Machine-learning estimates, not calculations

crystal, functional, remark, result
NbPd3(001) [I4/mmm]/TiB(001) [Pnma] junction, surrogate r2SCAN+rVV10, -, work per unit area to separate the interface into two free surfaces 4.62 J/m²
P63/mmc Tm(0001) on Cmcm SnSe(111), surrogate r2SCAN+rVV10, this method failed a lab check: work of separation, work per unit area to separate the interface into two free surfaces 2.59 J/m²
Ir2Si(001) [Pnma]/MoN(10-11) [P63mc] junction, surrogate r2SCAN+rVV10, -, work per unit area to separate the interface into two free surfaces 3.42 J/m²
film of La(111) on Pd-ended PdCoO2(0001), surrogate r2SCAN+rVV10, "this method has passed no lab check, and failed one on pairs that react", reversible work per unit area to separate the interface into two free surfaces 4.56 J/m²
Pm-3m NbRh3(100) on C2/m Sb2AsS2(20-1), surrogate r2SCAN+rVV10, this method failed a lab check: work of separation, work per unit area to separate the interface into two free surfaces 2.23 J/m²
Ga(010) on GeO2(101) (rutile structure), surrogate r2SCAN+rVV10, this method failed a lab check: a work of adhesion's change between two substrates, reversible work per unit area to separate the interface into two free surfaces 1.74 J/m²
TaNi2(001) [I4/mmm]/LaMg2(100) [Fd-3m] junction, surrogate r2SCAN+rVV10, -, work per unit area to separate the interface into two free surfaces 3.29 J/m²
ZnTe(110) [F-43m]/BaHCl(001) [P4/nmm] junction, surrogate r2SCAN+rVV10, -, work per unit area to separate the interface into two free surfaces 0.18 J/m²
R3m BaTiO3(11-20) on P63/mmc AgAlO2(10-10), surrogate r2SCAN+rVV10, -, work per unit area to separate the interface into two free surfaces 0.8 J/m²
GaSe(0001) [P-6m2]/BaHI(001) [P4/nmm] junction, surrogate r2SCAN+rVV10, -, work per unit area to separate the interface into two free surfaces 0.17 J/m²
Pm-3n Nb3Ge(110) on P63/mmc Ti2AlC(0001), surrogate r2SCAN+rVV10, -, work per unit area to separate the interface into two free surfaces 4.15 J/m²
Fm-3m TaN(100) on P4/mmm TaRu(101), surrogate r2SCAN+rVV10, -, work per unit area to separate the interface into two free surfaces 4.12 J/m²
AlGa3N4(010) [Cm] [wurtzite (11-20)]/MgGeN2(010) [Pna21] junction, surrogate r2SCAN+rVV10, -, work per unit area to separate the interface into two free surfaces 4.2 J/m²
P-62m Pt2Ge(10-10) on Pnnm CaBr2(100), surrogate r2SCAN+rVV10, this method failed a lab check: work of separation, work per unit area to separate the interface into two free surfaces 0.56 J/m²
WC(10-10) [P-6m2]/AlTaO4(010) [Pbcn] junction, surrogate r2SCAN+rVV10, this method failed a lab check: work of separation, work per unit area to separate the interface into two free surfaces 1.36 J/m²
WB2(0001) [P63/mmc]/TaC(100) [Fm-3m] junction, surrogate r2SCAN+rVV10, -, work per unit area to separate the interface into two free surfaces 4.32 J/m²
BeTe(110) [F-43m]/LiZnN(110) [F-43m] junction, surrogate r2SCAN+rVV10, -, work per unit area to separate the interface into two free surfaces 0.93 J/m²
Cu(111) [Fm-3m]/Co(110) [Fm-3m] junction, surrogate r2SCAN+rVV10, -, work per unit area to separate the interface into two free surfaces 3.31 J/m²
Pm-3m VIr3(111) on Pm-3m HoHg(110), surrogate r2SCAN+rVV10, -, work per unit area to separate the interface into two free surfaces 3.42 J/m²
LaZn5(0001) [P6/mmm]/NiAl(111) [Pm-3m] junction, surrogate r2SCAN+rVV10, -, work per unit area to separate the interface into two free surfaces 3.23 J/m²
MgTe2(100) [Pa-3]/SrCl2(110) [Fm-3m] junction, surrogate r2SCAN+rVV10, -, work per unit area to separate the interface into two free surfaces 0.25 J/m²
film of Ni(001) on LiCl(110), surrogate r2SCAN+rVV10, this method failed a lab check: a work of adhesion's change between two substrates, reversible work per unit area to separate the interface into two free surfaces 0.8 J/m²
NdPt2(110) [Fd-3m]/Ti3O(10-11) [P-31c] junction, surrogate r2SCAN+rVV10, -, work per unit area to separate the interface into two free surfaces 4.03 J/m²
ZrNi3(10-10) [P63/mmc]/Th2N2Te(102) [I4/mmm] junction, surrogate r2SCAN+rVV10, this method failed a lab check: work of separation, work per unit area to separate the interface into two free surfaces 2.05 J/m²